Approximate values from a learned model for possibly hypothetical materials (not first-principles results)

[ML-r²SCAN+U] RaNi(PO4)2 (R-3): separation between the lowest conduction band and the next one of the same spin = 0.03 eV
[ML-r²SCAN+rVV10] C14H14MoN7 (C2/c): separation between the lowest conduction band and the next one of the same spin = 0.01 eV
[ML-r²SCAN+rVV10] CsNaNpP2S8 (P42/nnm): separation between the lowest conduction band and the next one of the same spin = 0.00 eV
[ML-r²SCAN] Tl2CrPu3O12 (C2/m): separation between the lowest conduction band and the next one of the same spin = 0.12 eV
[ML-r²SCAN+U] ZnMnTi2O6 (R3): separation between the lowest conduction band and the next one of the same spin = 0.01 eV
[ML-r²SCAN+rVV10] B24H22Mn3N28 (C2): separation between the lowest conduction band and the next one of the same spin = 0.17 eV
[ML-r²SCAN+U] V4(Te4O13)(TeO4)(Te2O7) (P-1): separation between the lowest conduction band and the next one of the same spin = 0.01 eV
[ML-r²SCAN+U] CaVO3 (P4/mbm): separation between the lowest conduction band and the next one of the same spin = 0.03 eV
[ML-r²SCAN+U] Sr4FeRuO8 (R3m): separation between the lowest conduction band and the next one of the same spin = 0.04 eV
[ML-r²SCAN] Cs3ReRh2Cl6F7 (P-3m1): separation between the lowest conduction band and the next one of the same spin = 0.02 eV
[ML-r²SCAN] Y2Cu5SiSbS9 (P-1): separation between the lowest conduction band and the next one of the same spin = 0.09 eV
[ML-r²SCAN+rVV10] K3Ca2NpSe6 (C2/m): separation between the lowest conduction band and the next one of the same spin = 0.04 eV
[ML-r²SCAN+U] Ca15Mg15VCoO32 (C2/c): separation between the lowest conduction band and the next one of the same spin = 0.33 eV
[ML-r²SCAN+U] CeV2GaMoO10 (C2/c): separation between the lowest conduction band and the next one of the same spin = 0.01 eV
[ML-r²SCAN+U+rVV10] WMo2O8 (C2/m): separation between the lowest conduction band and the next one of the same spin = 0.19 eV
[ML-r²SCAN+U] Pb2CrO4 (Pna21): separation between the lowest conduction band and the next one of the same spin = 0.00 eV
[ML-r²SCAN+U] Li4MnV3(AsO4)4 (I-42m): separation between the lowest conduction band and the next one of the same spin = 0.06 eV
[ML-r²SCAN+U] Hf3Mg3Ni2O16 (I-42m): separation between the lowest conduction band and the next one of the same spin = 0.05 eV
[ML-r²SCAN+U] BaFe16Cu7O32 (Pnma): separation between the lowest conduction band and the next one of the same spin = 0.00 eV
[ML-r²SCAN+rVV10] Ge24H24CoN6O4 (P-1): separation between the lowest conduction band and the next one of the same spin = 0.24 eV
[ML-r²SCAN+U] Rb3Cr(OH)6 (R-3c): separation between the lowest conduction band and the next one of the same spin = 0.75 eV
[ML-r²SCAN+rVV10] C4H5CoN9 (P21/c): separation between the lowest conduction band and the next one of the same spin = 0.01 eV
[ML-r²SCAN+U+rVV10] CuCd5F12 (Pcca): separation between the lowest conduction band and the next one of the same spin = 0.46 eV
[ML-r²SCAN+U] V4O3F9 (C2): separation between the lowest conduction band and the next one of the same spin = 0.05 eV